# Machine-learning estimates for possibly hypothetical materials (not simulated directly)

Calculations on Nb<sub>0.8</sub>Si<sub>0.2</sub>O<sub>2.4</sub> on Si with ML-r2SCAN with hybrid band edges (remark: a learned potential made the glass; this method failed a lab check) yield a CBO (Nb<sub>0.8</sub>Si<sub>0.2</sub>O<sub>2.4</sub> minus Si) of 0.27 eV.
Calculations on Y<sub>0.8</sub>Si<sub>0.2</sub>O<sub>1.6</sub> on Ga<sub>2</sub>AsP with ML-r2SCAN with hybrid band edges (remark: a learned potential made the glass; this method failed a lab check) yield a CBO (Y<sub>0.8</sub>Si<sub>0.2</sub>O<sub>1.6</sub> minus Ga<sub>2</sub>AsP) of 1.80 eV.
With ML-r2SCAN with hybrid band edges, we obtain for amorphous La0.8Ga0.2O1.5 on GaN (remark: a learned potential made the glass; this method failed a lab check) a CBO (La<sub>0.8</sub>Ga<sub>0.2</sub>O<sub>1.5</sub> minus GaN) of 1.65 eV.
Calculations on Dy<sub>0.6</sub>Zr<sub>0.4</sub>O<sub>1.24</sub>P<sub>0.31</sub> on 4H-SiC with ML-r2SCAN with hybrid band edges (remark: a learned potential made the glass; this method failed a lab check; 4f levels left out) yield a CBO (Dy<sub>0.6</sub>Zr<sub>0.4</sub>O<sub>1.24</sub>P<sub>0.31</sub> minus 4H-SiC) of 0.04 eV.
With ML-r2SCAN with hybrid band edges, we obtain for Ti<sub>0.9</sub>Ho<sub>0.1</sub>O<sub>1.95</sub> on 4H-SiC (remark: a learned potential made the glass; this method failed a lab check; 4f levels left out) a CBO (Ti<sub>0.9</sub>Ho<sub>0.1</sub>O<sub>1.95</sub> minus 4H-SiC) of -0.42 eV.
With ML-r2SCAN with hybrid band edges, we obtain for amorphous Al0.5La0.5O1.09N0.27 on InGaAs2 (remark: a learned potential made the glass; this method failed a lab check) a CBO (Al<sub>0.5</sub>La<sub>0.5</sub>O<sub>1.09</sub>N<sub>0.27</sub> minus InGaAs<sub>2</sub>) of 2.56 eV.
Calculations on Nb<sub>0.9</sub>Si<sub>0.1</sub>S<sub>2.45</sub> on MoS<sub>2</sub> monolayer with ML-r2SCAN with hybrid band edges (remark: a learned potential made the glass; this method failed a lab check) yield a CBO (Nb<sub>0.9</sub>Si<sub>0.1</sub>S<sub>2.45</sub> minus MoS<sub>2</sub>) of 0.77 eV.
Calculations on Hf<sub>0.6</sub>Mg<sub>0.4</sub>O<sub>1.6</sub> on GaN with ML-r2SCAN with hybrid band edges (remark: a learned potential made the glass; this method failed a lab check) yield a CBO (Hf<sub>0.6</sub>Mg<sub>0.4</sub>O<sub>1.6</sub> minus GaN) of 1.85 eV.
With ML-r2SCAN with hybrid band edges, we obtain for Dy<sub>0.9</sub>Hf<sub>0.1</sub>O<sub>1.55</sub> on 4H-SiC (remark: a learned potential made the glass; this method failed a lab check; 4f levels left out) a CBO (Dy<sub>0.9</sub>Hf<sub>0.1</sub>O<sub>1.55</sub> minus 4H-SiC) of -0.13 eV.
Calculations on Sn<sub>0.8</sub>Ho<sub>0.2</sub>O<sub>1.9</sub> on GaN with ML-r2SCAN with hybrid band edges (remark: a learned potential made the glass; this method failed a lab check; 4f levels left out) yield a CBO (Sn<sub>0.8</sub>Ho<sub>0.2</sub>O<sub>1.9</sub> minus GaN) of -0.85 eV.
With ML-r2SCAN with hybrid band edges, we obtain for Be<sub>0.6</sub>Mg<sub>0.4</sub>O<sub>0.73</sub>N<sub>0.18</sub> on GaN (remark: a learned potential made the glass; this method failed a lab check) a CBO (Be<sub>0.6</sub>Mg<sub>0.4</sub>O<sub>0.73</sub>N<sub>0.18</sub> minus GaN) of 1.67 eV.
Calculations on In<sub>2</sub>O<sub>3</sub> on 4H-SiC with ML-r2SCAN with hybrid band edges (remark: a learned potential made the glass; this method failed a lab check) yield a CBO (In<sub>2</sub>O<sub>3</sub> minus 4H-SiC) of -1.85 eV.